Q: What does ML-r2SCAN+rVV10 with HSE06 band edges give for Fm-3m Al(100) on Pa-3 FeS2(100) (remark: this method failed a lab check)?
A: The electron barrier is 0.38 eV.

Task: estimate the ML-r2SCAN meta-GGA result for Al4AsIr (P21/m).
Answer: plasma frequency 3.66 eV

Task: estimate the ML-HSE06 + spin-orbit coupling result for AlSb/CdSe on AlAs0.55Sb0.45(001) (remark: this method failed a lab check).
Answer: electron barrier from the first layer into the second -1.08 eV

Task: estimate the ML-r2SCAN, quasi-harmonic to first order result for MgO4PbSSc2 (Fd-3m).
Answer: mean linear thermal expansion at 300 K by r2SCAN 9.5 10⁻⁶/K

Task: estimate the ML-r2SCAN meta-GGA result for a (11-2)-oriented surface of CeInNa2S4 (P-1).
Answer: adsorption energy of F by r2SCAN -1.20 eV

Task: estimate the ML-r2SCAN meta-GGA result for a (01-12)-oriented surface of Cl3Co (R-3c).
Answer: ionization potential 7.80 eV

Q: What does ML-GGA-PBEsol give for HfN3Ta2 (R3)?
A: The shear modulus is 168 GPa.

Task: estimate the ML-r2SCAN with HSE06 band edges result for interstitial Li in Be3Mo2P4Pb3O25 (P21) (remark: further charges may be stable).
Answer: transition level above valence band (+1/0) 2.73 eV